Machine-learning estimates, not calculations

When the W<sub>In</sub>–C<sub>i</sub> complex in indium phosphide InP is calculated with ML-predicted HSE06 (remark: shallow levels aren't counted), the E(+1/0) - E<sub>VBM</sub> is 1.03 eV.
When the Al<sub>i</sub>–N<sub>i</sub> complex in aluminum nitride AlN is calculated with surrogate HSE06 (remark: shallow levels aren't counted), the E(+3/+2) - E<sub>VBM</sub> is 0.04 eV.
We ran ML-estimated HSE06 on the Fe<sub>Zr</sub>–Sc<sub>Hf</sub> complex in hafnium zirconium oxide HfZrO<sub>4</sub> in Pc (an ordered alloy) and found that its binding energy E<sub>b</sub> (positive if bound) for neutral defects is 0.48 eV.
When F on O's site next to interstitial Cu in alpha-Al2O3 in R-3c is calculated with ML-HSE06, the binding energy E<sub>b</sub> (positive if bound) for neutral defects is 3.06 eV.
When the F<sub>S</sub>–Co<sub>i</sub> complex in molybdenite (MoS<sub>2</sub>) in P6<sub>3</sub>/mmc is calculated with ML-predicted HSE06, the binding energy E<sub>b</sub> (positive if bound) for F<sub>S</sub><sup>+1</sup> + Co<sub>i</sub><sup>+1</sup> ⇌ (F<sub>S</sub>-Co<sub>i</sub>)<sup>+2</sup> is -0.25 eV.
When O on Hf's site next to interstitial Li in monoclinic HfO2 in P21/c is calculated with ML-estimated HSE06 (remark: shallow levels aren't counted), the E(−3/−5) - E<sub>VBM</sub> is 5.61 eV.
When Cd on In's site next to Si on Ga's site in InGaZnO4 in P2/m (an ordered alloy) is calculated with ML-HSE06, the binding energy E<sub>b</sub> (positive if bound) for Cd<sub>In</sub><sup>-1</sup> + Si<sub>Ga</sub><sup>+1</sup> ⇌ (Cd<sub>In</sub>-Si<sub>Ga</sub>)<sup>0</sup> is 0.43 eV.
When the S<sub>C</sub>–Cl<sub>i</sub> complex in C in Fd-3m is calculated with surrogate HSE06, the binding energy E<sub>b</sub> (positive if bound) for neutral defects is 2.31 eV.
We ran ML-HSE06 on As on O's site next to Be on In's site in bixbyite In2O3 in Ia-3 and found that its binding energy E<sub>b</sub> (positive if bound) for As<sub>O</sub><sup>+3</sup> + Be<sub>In</sub><sup>-1</sup> ⇌ (As<sub>O</sub>-Be<sub>In</sub>)<sup>+2</sup> is 3.18 eV.
When the Co<sub>i</sub>–Ga<sub>i</sub> complex in gallium nitride GaN is calculated with estimated HSE06 (remark: shallow levels aren't counted), the E(+4/+2) - E<sub>VBM</sub> is 1.4 eV.
When the P<sub>Zr</sub>–Y<sub>Zr</sub> complex in m-ZrO<sub>2</sub> is calculated with surrogate HSE06, the binding energy E<sub>b</sub> (positive if bound) for P<sub>Zr</sub><sup>-3</sup> + Y<sub>Zr</sub><sup>-1</sup> ⇌ (P<sub>Zr</sub>-Y<sub>Zr</sub>)<sup>-4</sup> is -0.26 eV.
We ran estimated HSE06 on the Lu<sub>Si</sub>–Zn<sub>Si</sub> complex in zinc blende SiGe (an ordered alloy) and found that its binding energy E<sub>b</sub> (positive if bound) for Lu<sub>Si</sub><sup>-1</sup> + Zn<sub>Si</sub><sup>-1</sup> ⇌ (Lu<sub>Si</sub>-Zn<sub>Si</sub>)<sup>-2</sup> is 0.03 eV.
We ran estimated r2SCAN on Mo migration by the interstitial mechanism in HfSiO4 in I41/amd (zircon-type, charge +3) and found that its migration barrier is 0.88 eV.
When C migration by the vacancy mechanism in AlAs in F-43m (zinc-blende, on Al's site, paired with a vacancy of Al, charge -2) is calculated with ML-HSE06, the migration barrier is 2.86 eV.
When the Na<sub>Ge</sub>–F<sub>i</sub> complex in rutile GeO<sub>2</sub> is calculated with surrogate HSE06, the binding energy E<sub>b</sub> (positive if bound) for Na<sub>Ge</sub><sup>-1</sup> + F<sub>i</sub><sup>0</sup> ⇌ (Na<sub>Ge</sub>-F<sub>i</sub>)<sup>-1</sup> is 1.56 eV.
When diffusion of Be-site Nb via Be vacancies in wurtzite BeO in P6<sub>3</sub>mc (q=+1) is calculated with ML-r2SCAN, the migration barrier is 2.56 eV.
We ran ML-HSE06 on Y on Al's site next to interstitial C in rhombohedral LaAlO3 in R-3c and found that its binding energy E<sub>b</sub> (positive if bound) for Fermi level at the conduction band minimum is 0.49 eV.
When the Ta<sub>Si</sub>–Te<sub>N</sub> complex in beta-Si<sub>3</sub>N<sub>4</sub> is calculated with estimated HSE06, the binding energy E<sub>b</sub> (positive if bound) for Fermi level at the conduction band minimum is 1.29 eV.
We ran ML-HSE06 on the Hf<sub>Ti</sub>–Y<sub>Ti</sub> complex in anatase (TiO<sub>2</sub>) and found that its binding energy E<sub>b</sub> (positive if bound) for neutral defects is -0.06 eV.
When diffusion of Si-site Ca via Si vacancies in Si (q=+2) is calculated with ML-r2SCAN, the migration barrier is 2.08 eV.
When the Te<sub>Ge</sub>–K<sub>i</sub> complex in Ge is calculated with ML-HSE06, the binding energy E<sub>b</sub> (positive if bound) for Te<sub>Ge</sub><sup>+2</sup> + K<sub>i</sub><sup>+1</sup> + 2 e⁻ ⇌ (Te<sub>Ge</sub>-K<sub>i</sub>)<sup>+1</sup> is 0.07 eV.
When the P<sub>La</sub>–W<sub>La</sub> complex in A-La<sub>2</sub>O<sub>3</sub> is calculated with surrogate HSE06 (remark: shallow levels aren't counted), the E(+5/+4) - E<sub>VBM</sub> is 2.6 eV.
When the Sb<sub>Zn</sub>–Zn<sub>i</sub> complex in zinc oxide ZnO is calculated with estimated HSE06, the binding energy E<sub>b</sub> (positive if bound) for Sb<sub>Zn</sub><sup>+3</sup> + Zn<sub>i</sub><sup>+2</sup> ⇌ (Sb<sub>Zn</sub>-Zn<sub>i</sub>)<sup>+5</sup> is -2.52 eV.
We ran ML-estimated HSE06 on C on O's site next to N on O's site in tetragonal SrTiO3 in I4/mcm (remark: shallow levels aren't counted) and found that its E(+1/−1) - E<sub>VBM</sub> is 2.88 eV.